Surrogate-model predictions

Crystal	Symmetry	System	Method	Result
SiC	F-43m	Mo migration by the vacancy mechanism, 3C, on C's site, paired with a vacancy of C, charge +1	ML-r2SCAN	activation energy for migration 5.43 eV
diamond-cubic Ge	Fd-3m	first-neighbour pair formed by C occupying one Ge site and the Mn interstitial	estimated HSE06	fixed-charge binding energy for C_Ge(0) + Mn_i(+2) → C_Ge–Mn_i(+2) 0.12 eV
fluorite CaF2	-	Cu interstitial beside a Ca atom at an interstitial site	ML-predicted HSE06	binding energy (positive if they attract) (Ca_i(0) + Cu_i(-1) → Ca_i–Cu_i(-1)) 0.67 eV
2H-AlN	-	I at a N site beside B substituting for Al	ML-predicted HSE06	binding energy associated with B_Al(0) + I_N(+2) → B_Al–I_N(+2) 1.39 eV
diamond	-	C-site Re with an adjacent C vacancy in the +1 charge state	ML-estimated r2SCAN	energy barrier for diffusion (excluding formation) 7.56 eV
wurtzite GaN	-	1NN complex of a single Zr atom replacing Ga with O occupying one N site	ML-HSE06	fixed-charge binding energy for O_N(+1) + Zr_Ga(+1) → O_N–Zr_Ga(+2) -0.49 eV
HfZrO4	Pc	Br_O-N_O pair, an ordered alloy	ML-HSE06	binding energy of the pair in charge state 0 0.32 eV
quartz-type GeO2	-	N on the O sublattice and the Te-on-O substitution side by side	ML-estimated HSE06	charge-conserving binding energy for N_O(0) + Te_O(+1) → N_O–Te_O(+1) 1.77 eV